Compound	Space group	Case	Theory	Remark	Transition level above valence band (0/-1) [eV]
As1 P1 Si1 Zn1	#24	substitutional Al impurity at the Si site (Al(Si))	ML-DD-RSH-CAM	further charges may be stable	0.02